Rough figures, taken from calculations and perturbed at random

BN, diffusing Li interstitials with charge +1, hexagonal; approximate r2SCAN; kinetic barrier to long-range diffusion (within the (0 0 1) plane) 0.32 eV
wurtzite GaN, Zr interstitial, q = +4; approximate r2SCAN (remark: In r2SCAN a form with the displaced host atom further from the guest, or the host further rearranged, lies up to 0.2 eV below the lowest compact form); rate-limiting migration barrier (within the (0 0 1) plane) 1 eV
ZnS, interstitial W [0], zinc-blende; approximate HSE06 (remark: The program warned of excitonic_instability at the lowest form or on the highest hop, so an electronic state may not be the lowest; At the highest saddle the closed shell isn't the lowest electronic state; If the spin changes on the way, to 4 unpaired electrons, the barrier in r2SCAN could be as low as 0.61 eV; If the spin changes on the way, to 4 unpaired electrons, the barrier in HSE06 could be as low as 0.64 eV; If the spin changes on the way, to 2 unpaired electrons, the barrier in r2SCAN in the smaller cell could be as low as 0.98 eV); energy barrier for diffusion (excluding formation) (in all three dimensions) 1.74 eV